Estimates, from a fitted model

Columns: ML-estimated refractive index; ML-estimated band-gap energy [electron volts]; ML-estimated formation enthalpy [eV atom⁻¹]
Ca2MnP2(H2O5)2, 1.6 5.6 -2.36
NbLi₆Cl₂O₈F, 1.6 5.0 -1.77